| Formula | Symmetry | Case | Theory | Remark | Result |
|---|---|---|---|---|---|
| Na2W2O7 | P-1 | (112) surface plane, from the bulk band edges | ML-DFT (r2SCAN) | - | IP 7.70 eV |
| CaMgP2Se6 in bilayer form | - | - | ML-r²SCAN+rVV10 | this method failed a lab check | interfacial work of separation 0.222 J/m² |
| fcc Ag(100)/rhombohedral CuAlO2(11-20), lattice match 3 | - | - | ML-r²SCAN+rVV10 with HSE06 band edges | this method failed a lab check | Schottky barrier Φn 1.79 eV |
| Zn6Fe13Pd13 | Pn-3m | - | ML-DFT (r2SCAN) | - | formation energy per atom -0.19 eV per atom |
| Rb2MgGeTe4 | I-42m | - | ML-HSE06+D3 | - | predicted electronic band gap 1.49 eV |
| Ag6GeO4(SeO4) | I41/amd | paired Ag-on-Ge and Ge-on-Ag antisites, charge: 0 | ML-DFT (r2SCAN) | - | energy required to interchange two atoms on nearby lattice sites 4.67 eV |
| Be2Zn3Cr13Ir | R3m | - | ML-DFT (r2SCAN) | - | plasma frequency 1.69 eV |
| La3Au2Zn9 | Immm | (121) surface plane | ML-DFT (r2SCAN) | - | workfunction 3.48 eV |
| Tc3Sn | P31m | - | ML-DFT (r2SCAN) | - | orientation-averaged linear expansion coefficient α(300 K) 8.3 ppm/K |
| amorphous Hf0.7La0.3O1.85 on Si | - | - | ML-r²SCAN with hybrid band edges | a learned potential made the glass; this method failed a lab check | electron barrier height 1.69 eV |
| Fm-3m Al(111) on C2/c Y2SiO5(20-1) | - | - | ML-r²SCAN+rVV10 with HSE06 band edges | this method failed a lab check | Schottky barrier Φn 1.80 eV |
| MgSi2O5 | P1 | - | ML-DFT (r2SCAN) | - | ε(0) 4.61 |
| VSeO3·6H2O | R3 | - | ML-r²SCAN+rVV10 | - | shear elastic modulus 12.1 GPa |
| PtAu2GeO4 | P2/m | - | ML-r²SCAN+U | without LO-TO splitting | maximum zone-center phonon frequency (no LO-TO splitting) 705 cm⁻¹ |
| SrTe | Fm-3m | europium-on-strontium substitution, under the most favorable growth conditions for the defect | ML-r²SCAN+rVV10 with HSE06 band edges | further charges may be stable | formation energy with the Fermi level at midgap 0.09 eV |
| MoO(CrO4) | Pnma | - | ML-r²SCAN+U | - | predicted electronic band gap 1.32 eV |
| CdIn2SiAs4 | I-42m | - | ML-hybrid DFT (HSE06) | - | predicted electronic band gap 0.96 eV |
| Cs2KScSb2 | Ibam | (101) surface plane | ML-r²SCAN+rVV10 | - | specific surface energy 0.35 J/m² |
| CuPt(CN)4 | Cmcm | - | ML-G0W0 with spin-orbit coupling | - | predicted electronic band gap 3.96 eV |
| AgBF4 | Cmcm | - | ML-DFT (r2SCAN) | - | ε(0) 5.55 |
| NdAg2Si2 | I4/mmm | - | ML-DFT (r2SCAN) | - | plasma frequency 4.53 eV |
| Al0.9375Ga0.0625As/Si0.46875Ge0.4375In0.09375 interface on Si0.5Ge0.5(001) | - | - | ML-HSE06+SOC | this method failed a lab check | electron barrier from Al0.9375Ga0.0625As into Si0.46875Ge0.4375In0.09375 -0.06 eV |
| Sc2B4Ru4WC3 | Pm | - | ML-DFT (r2SCAN) | - | bulk modulus 273 GPa |
| trigonal Sm2O2S(0001) covered by rhombohedral BiI3(0001) | - | - | ML-r²SCAN+rVV10 with HSE06 band edges | 4f levels left out | hole barrier from BiI3 into Sm2O2S -1.03 eV |